Learned estimates of DFT results for real and hypothetical materials:

ML-r²SCAN+rVV10 run on BiGeSe (P213), (100) surface finished: γ_surf = 0.3 J/m2
ML-r²SCAN run on GaMgCd (P63/mmc, no. 194), (10-13) surface finished: γ_surf = 0.6 J/m2
ML-r²SCAN run on OsFeInSi2 (I-4m2, no. 119), (001) surface finished: γ_surf = 1.2 J/m2
ML-r²SCAN run on Sn5Ag3 (Cmcm, no. 63), (111) surface finished: γ_surf = 0.5 J/m2
ML-r²SCAN run on La4CuGa (P21/m), (100) surface finished: γ_surf = 0.8 J/m2
ML-GGA-PBEsol run on La2MgCu4Al3 (P-4m2), (100) surface finished: γ_surf = 1.3 J/m2
ML-r²SCAN+rVV10 run on Zn2Co3N (P4132, no. 213), (211) surface finished: γ_surf = 2.1 J/m2
ML-r²SCAN run on Ni3AlCu7Ca2 (I-4m2, no. 119), (118) surface finished: γ_surf = 1.5 J/m2
ML-r²SCAN+rVV10 run on thallium(I) triiodide (TlI3) (P-1, no. 2), (100) surface finished: γ_surf = 0.2 J/m2
ML-r²SCAN run on Ca3NbAs3O (Pnma), (100) surface finished: γ_surf = 0.6 J/m2
ML-r²SCAN run on GaNbZrGe3 (C2, no. 5), (100) surface finished: γ_surf = 1.5 J/m2
ML-r²SCAN+rVV10 run on SnCdTlCsTe4 (I222, no. 23), (301) surface finished: γ_surf = 0.3 J/m2
ML-r²SCAN run on ZnRuCoNb (F-43m, no. 216), (110) surface finished: γ_surf = 2.4 J/m2
ML-r²SCAN run on Ca4V2O9 (P-3c1), (10-10) surface finished: γ_surf = 0.8 J/m2
ML-r²SCAN run on Sc3AlO6 (Ia-3), (110) surface finished: γ_surf = 1.2 J/m2
ML-r²SCAN run on SnLi2Tl2O4 (P-1, no. 2), (001) surface finished: γ_surf = 0.2 J/m2